Approximate values from a learned model for possibly hypothetical materials:

## film of vanadium(110) on orthorhombic perovskite-type yttrium orthoaluminate (010)
ML-r²SCAN+rVV10 with HSE06 band edges results
barrier height Φ_Bn: 3.3 eV

## hexagonal La5Sr3 [P63/mcm], V_La migration, path: the easiest
ML-r²SCAN+rVV10 on a learned potential's paths results
migration barrier E_m: 0.5 eV

## rhombohedral Sb3AsTe6 [R3m]
ML-HSE06+D3 results
estimated energy gap: 0.3 eV

## rhombohedral V3ScO6 [R3], neutral O vacancy, O-rich conditions
ML-DFT-r2SCAN results
formation energy: 6.0 eV